{"formula": "Ag₂MnF₅", "sg": "Pbam, orthorhombic", "xc": "ML-DFT-r2SCAN", "longitudinal sound speed [km/s]": 3.91}